Rough figures, taken from calculations and perturbed at random

AlN, sodium hopping between interstitial positions, charge state +1 by approximate HSE06 (remark: r2SCAN's barrier changed by +0.40 eV from the smaller supercell to the larger, so it may not be converged in the cell's size) -> migration energy in the (0 0 1) plane 1.2 eV
CSi [P6₃mc, hexagonal], helium hopping between interstitial positions, 4H, charge state 0 by approximate r²SCAN -> migration energy in the (0 0 1) plane 2.5 eV